These calculated values have been blurred a little, so none is exact

approximate DFT-HSE06 gives an interstitial hydrogen atom paired with a scandium atom occupying a hafnium lattice site in ferroelectric orthorhombic hafnium(IV) oxide an E_b for Sc_{Hf} (q = -1) + Hᵢ (q = +1) -> (Sc_{Hf}-Hᵢ) (q = 0) (isolated defects minus complex) of 0.58 eV.

approximate DFT-HSE06 gives a hafnium atom occupying a silicon lattice site paired with an arsenic atom occupying a silicon lattice site in quartz (silicon(IV) oxide) (space group P3₂21, no. 154) an E_b for neutral defects (isolated defects minus complex) of 0.31 eV.

approximate DFT-HSE06 predicts that the zinc vacancy paired with a hafnium atom occupying an indium lattice site in indium gallium zinc oxide (InGaZnO₄) (space group P2/m, no. 10) (an ordered alloy) (remark: the host may rearrange around Hf_In–v_Zn(+1); the host may rearrange around v_Zn(0)) has an E_b for Hf_{In} (q = +1) + V_{Zn} (q = 0) -> (Hf_{In}-V_{Zn}) (q = +1) (isolated defects minus complex) of 0.42 eV.

approximate DFT-HSE06 predicts that a copper atom occupying a gallium lattice site paired with a beryllium atom occupying a gallium lattice site in gallium monoarsenide (GaAs) has an E_b for Be_{Ga} (q = -1) + Cu_{Ga} (q = 0) -> (Be_{Ga}-Cu_{Ga}) (q = -1) (isolated defects minus complex) of -0.14 eV.

approximate DFT-HSE06 gives an interstitial fluorine atom paired with a niobium atom occupying a zirconium lattice site in monoclinic zirconium(IV) oxide (remark: Nb_Zr–F_i can rearrange into a lower defect; F_i can rearrange into a lower defect) an E_b for Nb_{Zr} (q = 0) + Fᵢ (q = -1) -> (Nb_{Zr}-Fᵢ) (q = -1) (isolated defects minus complex) of 0.09 eV.

approximate DFT-HSE06 predicts that a gallium self-interstitial paired with a boron atom occupying a gallium lattice site in gallium mononitride (GaN) (remark: B_Ga–Ga_i(+3) has rearranged away from the named sites) has an E_b for Fermi level at the valence band maximum (isolated defects minus complex) of 3.12 eV.

approximate DFT-HSE06 predicts that a carbon self-interstitial paired with a vanadium atom occupying a silicon lattice site in 4H-carborundum has an E_b for vanadium_{Si} (q = 0) + Cᵢ (q = 0) -> (vanadium_{Si}-Cᵢ) (q = 0) (isolated defects minus complex) of 2.17 eV.

approximate DFT-HSE06 predicts that a sulfur atom occupying a nitrogen lattice site paired with a hafnium atom occupying an aluminum lattice site in aluminium nitride (AlN) has an E_b for Hf_{Al} (q = +1) + S_{N} (q = +1) -> (Hf_{Al}-S_{N}) (q = +2) (isolated defects minus complex) of -1.23 eV.

approximate DFT-HSE06 gives a silicon atom occupying a hafnium lattice site paired with a magnesium atom occupying a hafnium lattice site in ordered Hf₀.₅Zr₀.₅O₂ (space group Pc, no. 7) (an ordered alloy) (remark: the host may rearrange around Mg_Hf–Si_Hf(0); the host may rearrange around Mg_Hf(0)) an E_b for neutral defects (isolated defects minus complex) of 2.16 eV.

approximate DFT-HSE06 predicts that the oxygen vacancy paired with an indium atom occupying a gallium lattice site in β-gallium sesquioxide has an E_b for In_{Ga} (q = 0) + V_{O} (q = +2) -> (In_{Ga}-V_{O}) (q = +2) (isolated defects minus complex) of -0.33 eV.

approximate DFT-HSE06 gives a silicon–oxygen divacancy in sinoite (disilicon dinitride oxide) (remark: the host may rearrange around v_Si(-2); v_Si can rearrange into a lower defect) an E_b for Fermi level in the middle of the gap (isolated defects minus complex) of 2.78 eV.

approximate DFT-HSE06 gives a nitrogen atom occupying a sulfur lattice site paired with a chlorine atom occupying a sulfur lattice site in 2H-moly disulfide an E_b for Fermi level in the middle of the gap (isolated defects minus complex) of 0.79 eV.